Machine-learning estimates, not calculations

Q: What does estimated r2SCAN give for the Fe interstitial with charge +3 in SnO2 (rutile)?
A: The migration barrier is 0.76 eV.

Task: estimate the ML-predicted HSE06 result for a Ge atom occupying a Hf site paired with substitutional Ti on the Si sublattice in zircon-type HfSiO4.
Answer: binding energy (attraction positive) for Ge_Hf(-2) + Ti_Si(0) → Ge_Hf–Ti_Si(-2) 0.64 eV

Q: What does ML-HSE06 give for Ti on Ga's site next to Ti on Ga's site in zinc-blende GaP (F-43m)?
A: The pair binding energy (Ti_Ga(+1) + Ti_Ga(+1) → Ti_Ga–Ti_Ga(+2)) is -0.28 eV.

Task: estimate the estimated HSE06 result for the nearest-neighbour pair of Cu at an interstitial site and In substituting for Al in corundum (Al2O3).
Answer: fixed-charge binding energy for In_Al(0) + Cu_i(+1) → In_Al–Cu_i(+1) 0.15 eV

Task: estimate the surrogate HSE06 result for the V_Sb-Cr_i pair in zinc-blende GaSb.
Answer: binding energy (positive if they attract) (between neutral defects) 1.74 eV

Q: What does ML-predicted HSE06 give for an extra, interstitial Fe atom beside Na on the C site in 4H-SiC (P63mc) (remark: shallow levels aren't counted)?
A: The energy of the +2/+1 transition above the valence band top is 0.59 eV.

Task: estimate the ML-predicted HSE06 result for a complex of Ti substituting for Ga and one Sb atom in place of a host Ga atom at nearest-neighbour separation in β-Ga2O3.
Answer: binding energy (positive if they attract) (Sb_Ga(+2) + Ti_Ga(+1) → Sb_Ga–Ti_Ga(+3)) -0.62 eV

Task: estimate the estimated HSE06 result for Ge on interstitial sites in charge state +2 in In2O3 (bixbyite).
Answer: energy barrier for diffusion (excluding formation) 1.31 eV

Task: estimate the ML-predicted HSE06 result for Ta migration by the vacancy mechanism in GaN (P63mc) (wurtzite, on Ga's site, paired with a vacancy of Ga, charge -3).
Answer: energy barrier for diffusion (excluding formation) 2.6 eV

Task: estimate the ML-estimated HSE06 result for the 1NN complex of Mn substituting for Zr with one Si atom in place of a host Hf atom in HfZrO4 (Pc) (an ordered alloy) (remark: shallow levels aren't counted).
Answer: 0/-1 thermodynamic level (from VBM) 1.97 eV

Task: estimate the estimated HSE06 result for a complex of a Ga_Zr substitution and an In atom occupying a Zr site in monoclinic ZrO2.
Answer: binding energy (positive if they attract) (Ga_Zr(-1) + In_Zr(-1) → Ga_Zr–In_Zr(-2)) -0.02 eV

Q: What does ML-estimated HSE06 give for a vacancy on the nitrogen site paired with a nickel interstitial in hexagonal BN?
A: The binding energy evaluated at the valence band's top is -0.41 eV.

Task: estimate the ML-estimated HSE06 result for Mg at a site normally held by Sn next to Mg at a site normally held by Sn in α-SnO.
Answer: binding energy for Mg_Sn(0) + Mg_Sn(0) → Mg_Sn–Mg_Sn(0) 0.23 eV

Q: What does surrogate HSE06 give for substitutional B on the In site as a nearest neighbour of a single N atom replacing As in In0.5Ga0.5As, with In and Ga in alternate (001) planes (the real alloy is mostly random) (remark: shallow levels aren't counted)?
A: The 0/-2 charge-state transition energy above the VBM is 0.55 eV.

Q: What does estimated r2SCAN give for Hf substituting Y and migrating via a Y vacancy carrying total charge -2 in bixbyite Y2O3?
A: The kinetic barrier to long-range diffusion is 3.23 eV.

Task: estimate the ML-estimated r2SCAN result for the interstitial Cr atom with charge +3 in garnet Y3Al5O12.
Answer: migration energy 1.2 eV